Surrogate-model predictions

{"formula": "cubic FeRh(100) on top of cubic InAs(100)", "xc": "estimated r²SCAN+rVV10", "remark": "this method failed a lab check: work of separation", "work of separation [J/m²]": 2.42}
{"formula": "Ni(001)/zinc blende-structured BN(110)", "xc": "estimated r²SCAN+rVV10", "remark": "this method failed its lab check", "work of separation [J/m²]": 2.33}
{"formula": "cubic YP(100) on top of tetragonal CuAlSe2(110)", "xc": "estimated r²SCAN+rVV10", "remark": "this method failed a lab check: work of separation", "work of separation [J/m²]": 0.94}
{"formula": "tetragonal Cu2CdSnS4(001) on top of tetragonal Cu2ZnGeSe4(001)", "xc": "estimated r²SCAN+rVV10", "work of separation [J/m²]": 0.58}
{"formula": "cubic DyH2(111) on top of TiO2(110) [P4_2/mnm]", "xc": "estimated r²SCAN+rVV10", "remark": "this method failed a lab check: work of separation", "work of separation [J/m²]": 2.2}
{"formula": "hexagonal Ho(0001) on top of cubic Rb2PtCl6(111)", "xc": "estimated r²SCAN+rVV10", "remark": "this method failed a lab check: work of separation", "work of separation [J/m²]": 2.08}
{"formula": "hexagonal LiPd(0001) on top of body-centered tetragonal In(101)", "xc": "estimated r²SCAN+rVV10", "work of separation [J/m²]": 2.28}
{"formula": "Ag(111)/C-ended Ti3AlC(111)", "xc": "estimated r²SCAN+rVV10", "remark": "this method has passed no lab check, and failed one on pairs that react", "work of separation [J/m²]": 2.31}